Surrogate-model predictions

According to estimated r²SCAN+rVV10, a tetragonal NbAs(001)/tetragonal LaCuOS(001) junction (remark: this method failed a lab check: work of separation) has an ideal work of separation (W_sep) of 2.46 J/m².
According to estimated r²SCAN+rVV10, a hexagonal CuS(0001)/hexagonal MoS2(0001) junction (remark: this method failed a lab check: work of separation) has an ideal work of separation (W_sep) of 0.72 J/m².
At the estimated r²SCAN+rVV10 level, an orthorhombic Hf3AlN(021)/hexagonal GaN(10-10) junction (remark: this method failed a lab check: work of separation) shows an ideal work of separation (W_sep) of 3.22 J/m².
According to estimated r²SCAN+rVV10, Fm-3m Ca(111) on I4/mmm In(101) has an ideal work of separation (W_sep) of 1.56 J/m².
At the estimated r²SCAN+rVV10 level, P42/n Zr3Si(100) on P63/mmc Ta2GaC(0001) shows an ideal work of separation (W_sep) of 4.05 J/m².
At the estimated r²SCAN+rVV10 level, a cubic ErMg(110)/tetragonal Ti3Ge(110) junction shows an ideal work of separation (W_sep) of 2.51 J/m².
At the estimated r²SCAN+rVV10 level, P-6m2 NbN(10-10) on I4/mmm VNi3(101) shows an ideal work of separation (W_sep) of 3.79 J/m².
At the estimated r²SCAN+rVV10 level, a rhombohedral Ti5Al2C3(0001)/rhombohedral KPrO2(10-14) junction (remark: this method failed a lab check: work of separation) shows an ideal work of separation (W_sep) of 0.93 J/m².